Machine-learning estimates for possibly hypothetical materials (not simulated directly):

Compound  Space group  Functional  Vibrational free energy at 50 K [meV/atom]
niobium zinc strontium fluoride (NbZnSrF6)  Cmc21  ML-DFT (r2SCAN)  44.0
B2 Ca1 O6 Sr2  C2/m  ML-DFT (r2SCAN)  84.9
Cu2Mn3Te4  Pbcn  ML-DFT (r2SCAN)  20.9
Cu1 Ni1 O7 P2  P-1  ML-r2SCAN+U  91.5
scandium tin selenide (Sc4SnSe4)  C2/m  ML-r2SCAN+rVV10  29.7
Ca2 Cl1 O4 V1  Pbcm  ML-r2SCAN+U  62.1
barium chromium niobium oxide (Ba2CrNbO6)  P63/mmc  ML-r2SCAN+U  59.6
NiTiWO6  P-31c  ML-r2SCAN+U  72.1
intermetallic Nb5Fe6  P63/mcm  ML-DFT (r2SCAN)  34.5
F5 Sb1  C2/c  ML-r2SCAN+rVV10  57.6
Sr4CdCu4MoO10  P21/m  ML-DFT (r2SCAN)  51.0
As3 Ca5 O13  P63/m  ML-DFT (r2SCAN)  67.7
lithium indium selenide (LiInSe2)  I4/mcm  ML-r2SCAN+rVV10  30.1
Ge1 O16 S4 Sm8 Sn3  P-1  ML-DFT (r2SCAN)  55.3
Cr1 O6 Sb1 Sr2  P21/m  ML-r2SCAN+U  61.5
Ba3BiO3Cl3  Pnma  ML-r2SCAN+rVV10  33.6
LaPO4  I41/amd  ML-DFT (r2SCAN)  85.3
O1 Te1  P1  ML-r2SCAN+rVV10  45.9
barium vanadium indium sulfide (Ba4V6InS16)  P-3m1  ML-DFT (r2SCAN)  37.2
barium calcium oxide (BaCaO2)  R-3m  ML-DFT (r2SCAN)  39.8
yttrium scandium fluoride (YScF6)  Fm-3m  ML-DFT (r2SCAN)  46.4
zinc radium iron oxide (Zn2RaFe2O6)  I4/mmm  ML-r2SCAN+U  56.0
potassium lanthanum bismuth oxide (K4La3BiO8)  R-3m  ML-DFT (r2SCAN)  39.9
chromium gold oxide (CrAu3O6)  C2/m  ML-DFT (r2SCAN)  67.1